Estimates, from a fitted model

Table. ML-estimated average atomic volume [Å³].
RbH4C4N2ClO3: 12.85
BBrO [R-3]: 21.1
KFe2Zn3Si12O30 [P6cc]: 13.79
Yb3RePt2O12: 11.87
Cs4HgCl6: 36.1
K2SeLi2O5 [Pnma]: 14.29
K2InS7Sb2: 26.9
Na11In6Bi9: 29.6
SrMgN2: 15.50
Ba2H2Re2B2O13: 13.34
WH5C5NClO4: 11.95
Sr5Si4: 29.7
Na3LaP2O8: 12.70
CeMgAl [P-62m]: 25.5
LiRhPb4: 23.3
ZnO4B4S4N6: 15.70